Estimated by a model fitted to DFT

Calculations on the rhombohedral MoS$_2$(0001)/IrF$_3$(0001) interface with estimated r2SCAN+rVV10 yield a work of separation W$_{sep}$ of 0.7 J/m2.
With estimated r2SCAN+rVV10, we obtain for Pm-3n Nb3Au(110) on P-6m2 ZrTe(10-11) a work of separation W$_{sep}$ of 3.13 J/m2.
Calculations on the Cu$_3$Au(111)/GaPO$_4$(01$\bar{1}$2) interface with estimated r2SCAN+rVV10 (remark: this method failed a lab check: a work of adhesion's change between two substrates) yield a work of separation W$_{sep}$ of 0.98 J/m2.
Calculations on Pm-3m SrMg(111) on Pmmn Cu3Ge(100) with estimated r2SCAN+rVV10 yield a work of separation W$_{sep}$ of 1.83 J/m2.
Calculations on the ScAs(100)/CoAl(110) interface with estimated r2SCAN+rVV10 yield a work of separation W$_{sep}$ of 2.15 J/m2.
With estimated r2SCAN+rVV10, we obtain for C2/m In2Ge2O7(110) on P21/c TaON(11-1) a work of separation W$_{sep}$ of 1.97 J/m2.
With estimated r2SCAN+rVV10, we obtain for the BaSiF$_6$(11$\bar{2}$0)/CrGeTe$_3$(0001) interface a work of separation W$_{sep}$ of 0.24 J/m2.
With estimated r2SCAN+rVV10, we obtain for the AgMg(110)/HfC(001) interface (remark: this method has passed no lab check, and failed one on pairs that react) a work of separation W$_{sep}$ of 1.69 J/m2.
Calculations on the IrSi(010)/TiIr$_3$(110) interface with estimated r2SCAN+rVV10 yield a work of separation W$_{sep}$ of 4.44 J/m2.
With estimated r2SCAN+rVV10, we obtain for the SrAg$_5$(10$\bar{1}$0)/Co$_2$Si(101) interface a work of separation W$_{sep}$ of 2.36 J/m2.
Calculations on the NbRh$_3$(111)/LaTe(100) interface with estimated r2SCAN+rVV10 yield a work of separation W$_{sep}$ of 2.51 J/m2.
Calculations on the YbIn(110)/ZrRh$_3$(110) interface with estimated r2SCAN+rVV10 yield a work of separation W$_{sep}$ of 3.68 J/m2.
With estimated r2SCAN+rVV10, we obtain for Pnma NiSi(001) on I4/mmm Ca4Sb2O(001) (remark: this method failed a lab check: work of separation) a work of separation W$_{sep}$ of 1.3 J/m2.
With estimated r2SCAN+rVV10, we obtain for the YMg(110)/ScB$_2$(10$\bar{1}$1) interface a work of separation W$_{sep}$ of 2.41 J/m2.
Calculations on the VN(100)/CuAu(001) interface with estimated r2SCAN+rVV10 yield a work of separation W$_{sep}$ of 2.75 J/m2.
With estimated r2SCAN+rVV10, we obtain for the Ir(001)/NaTaO$_3$(001) interface (remark: this method failed a lab check: a work of adhesion's change between two substrates) a work of separation W$_{sep}$ of 1.44 J/m2.